Approximate values: calculated results with some random noise added.

Our approximate DFT-HSE06 estimate of the transition level above valence band (+1/-1) for a complex of Si incorporated on the Hf sublattice and Ta incorporated on the Hf sublattice in hafnium dioxide (Pca2_1) is 5.3 eV.
Entry for a complex of Ca incorporated on the Ga sublattice and a Ga interstitial in β-gallia (C2/m): approximate DFT-HSE06 transition level above valence band (+2/0) = about 3.82 eV.
The approximate DFT-r2SCAN value of the transition level above valence band (-2/-4) for interstitial O next to interstitial O in α-Al2O3 (R-3c) (remark: O_i–O_i(-4) may not be converged) is 3.42 eV.
Applied to a complex of Be incorporated on the Al sublattice and Ge incorporated on the Al sublattice in 2H-aluminium nitride, approximate DFT-HSE06 gives the transition level above valence band (0/-2) as 4.9 eV.
For Ca on Y's site next to Si on Y's site in cubic Y2O3 (Ia-3), approximate DFT-r2SCAN gives the transition level above valence band (+1/0) as -0.05 eV.
Note that the approximate PBE0 transition level above valence band (-2/-4) for a complex of Mg incorporated on the Si sublattice and O in an interstitial position in beta-trisilicon tetranitride (P6_3/m) (remark: the host may rearrange around Mg_Si–O_i(-4); Mg_Si–O_i(-4) may not be converged; Mg_Si–O_i can rearrange into a lower defect) is about 3.89 eV.
Q: What is the approximate DFT-HSE06 transition level above valence band (+3/+2) for a complex of F incorporated on the O sublattice and Ti incorporated on the Mg sublattice in rock-salt magnesia? A: 2.85 eV.
The approximate DFT-HSE06 number for the transition level above valence band (0/-1) of a complex of Li incorporated on the Al sublattice and O incorporated on the N sublattice in wurtzite aluminium nitride (P6_3mc) is 1.6 eV.
Approximate DFT-r2SCAN transition level above valence band (+1/0) for interstitial O next to interstitial O in monoclinic HfO2 (P21/c) (remark: O_i–O_i(0) is lower with its parts further apart): 1.07 eV.
We consider a complex of Ga incorporated on the Al sublattice and Li incorporated on the Al sublattice in wurtzite aluminium nitride, for which the approximate DFT-r2SCAN transition level above valence band (+1/0) is 0.13 eV.
System: a complex of Hf incorporated on the In sublattice and an In vacancy in indium gallium zinc oxide (P2/m, ordered alloy) (remark: Hf_In–v_In can rearrange into a lower defect); functional: approximate DFT-r2SCAN; transition level above valence band (-1/-2): 0.3 eV.
For reference, the approximate DFT-HSE06 transition level above valence band (+7/+5) for a complex of C incorporated on the O sublattice and Cl incorporated on the O sublattice in alpha-aluminium oxide (remark: C_O–Cl_O(+7) has rearranged away from the named sites; C_O–Cl_O(+7) may not be converged; C_O–Cl_O(+5) may not be converged; the host may rearrange around C_O–Cl_O(+5); the host may rearrange around C_O–Cl_O(+7)) is 0.7 eV.
The transition level above valence band (-1/-4) that approximate DFT-HSE06 assigns to a complex of Hf incorporated on the Zr sublattice and a Zr vacancy in monoclinic zirconium oxide (remark: the host may rearrange around Hf_Zr–v_Zr(-1); Hf_Zr–v_Zr can rearrange into a lower defect) is 1.77 eV.
